Machine-learning estimates, not calculations

cubic lanthanum (100) grown on hexagonal gallium nitride (10-10); estimated r2SCAN+rVV10 (remark: this method failed a lab check: work of separation); work of separation: 2.5 J/m2
C2/c BiVO4(11-1) on Fm-3m K2SnCl6(100); estimated r2SCAN+rVV10; work of separation: 0.3 J/m2
cubic Ba3SnO (111) grown on trigonal Co2AlSi2 (0001); estimated r2SCAN+rVV10; work of separation: 2.1 J/m2
RuAl(110) on TiO2-ended SrTiO3(001) (cubic perovskite structure); estimated r2SCAN+rVV10 (remark: this method failed a lab check: a work of adhesion's change between two substrates); work of separation: 1.7 J/m2